Output of a DFT surrogate for real and hypothetical materials (not simulated directly).

ErZn12 in contact with Ge(111) was studied in ML-r2SCAN with HSE06 band edges (remark: this method failed a lab check; 4f levels left out), where its φBn equals 0.5 eV.
Within ML-HSE06, a (110)-oriented surface of tetragonal beryllium antimonide BeSb2 (space group P4_12_12, no. 92) (from the bulk band edges) is found to have an E_vac − E_VBM of 4.9 eV.
Within ML-r2SCAN, orthorhombic lithium niobium oxide Li3NbO4 (space group P2_12_12, no. 18) is found to have an electron band mass of 3 m0.
Within ML-r2SCAN with HSE06 band edges, the point defect Be_Al in cubic aluminum nitride AlN (space group Fm-3m, no. 225) (remark: further charges may be stable) is found to have an acceptor level (−1/0) above Ev of 0.4 eV.
1L antimonene in contact with Au(111) was studied in ML-r2SCAN+rVV10, where its energy per unit area to separate the interface into unrelaxed slabs equals 0.9 J m-2.
Within ML-r2SCAN+rVV10 with HSE06 band edges, cubic ZnS(100) on top of monoclinic Ga2O3(100) is found to have a hole barrier from ZnS into Ga2O3 of 2.3 eV.
GaSb/In0.25Al0.75As on GaSb(001) was studied in ML-HSE06 + spin-orbit coupling (remark: this method failed a lab check), where its hole barrier from GaSb into In0.25Al0.75As equals 0.7 eV.
Cu2SnPS4F (space group P212121) was studied in ML-r2SCAN+rVV10 and HSE06, where its ε_inf equals 6.5.
Within ML-r2SCAN with HSE06's shift, amorphous Nb34As18Se48 (remark: a learned potential made the glass; this method failed a lab check) is found to have a predicted Tauc optical gap of 1.8 eV.
Within ML-r2SCAN, triclinic strontium titanium oxide SrTiO (space group P-1, no. 2) is found to have a ΔEf of -1.9 eV/atom.
YRh2 in contact with GaSb(001) was studied in ML-r2SCAN, where its interfacial energy γ equals 0.2 J m-2.
Within an ML model of a learned potential, glassy Al-La-Si-O (cation ratio Al:La:Si = 81:15:4) is found to have a mass density (ρ) of 3.6 g cm⁻³.
Within ML-r2SCAN+rVV10 with HSE06 band edges, interstitial P in CdHgAs3P (space group P2) (in the growth that favours it most) (remark: further charges may be stable) is found to have a formation energy with the Fermi level at midgap of 2.0 eV.
Within an ML model of the study of adsorption in HSE06 (starting from r2SCAN+rVV10's structures), the (010) surface of Zr3CoIr (space group C2/m) is found to have a HSE06-calculated hydrogen adsorption energy ΔE_H of -1.2 eV.
Within ML-r2SCAN+rVV10, a (0001)-oriented surface of trigonal bismuth rhodium tungsten oxide BiRhWO6 (space group P3, no. 143) is found to have a specific surface energy of 0.7 J m-2.
rhombohedral As8 Bi1 Mn6 Sb1 (space group R-3m, no. 166) was studied in ML-r2SCAN+rVV10, where its ΔEf equals -0.3 eV/atom.
orthorhombic manganese cobalt germanide MnCo2Ge2 (space group Pmma, no. 51) was studied in ML-r2SCAN, where its bare plasma frequency ωpl equals 3.1 eV.
glassy Se-Ge-Sb (18 at.% Ge and 9 at.% Sb, balance Se) was studied in ML-r2SCAN (remark: a learned potential made the glass), where its static relative permittivity εr equals 10.
trigonal La2O2S(0001)/chalcopyrite CuBS2(101) was studied in ML-r2SCAN+rVV10 (remark: this method failed a lab check), where its W_sep equals 0.9 J m-2.
A (110)-oriented surface of orthorhombic Zr2Au3Zn5 intermetallic (space group Cmc2_1, no. 36) was studied in ML-r2SCAN, where its work function φ equals 4.3 eV.
PbZn4SiTeO10 (space group Pnma) was studied in ML-r2SCAN, where its average linear thermal expansion coefficient at 300 K equals 8 ppm/K.
amorphous Hf81Pb15Si4 oxide was studied in ML-r2SCAN+rVV10 (remark: a learned potential made the glass), where its mass density (ρ) equals 9.0 g cm⁻³.
Within ML-r2SCAN, orthorhombic potassium cesium gallium oxide K2Cs3GaO4 (space group Ibam, no. 72) is found to have a ΔEf of -1.5 eV/atom.
Within ML-r2SCAN, C12H18N4O6U (space group P-1) is found to have an elastic shear modulus of 6 GPa.